Surrogate-model predictions

At the ML-predicted HSE06 level, Ti on Hf's site next to interstitial K in HfO2 (Pca21) shows an E$_{b}$ for Fermi level at the host's own trapped hole's level (energy cost of separating the pair) of 0.3 eV.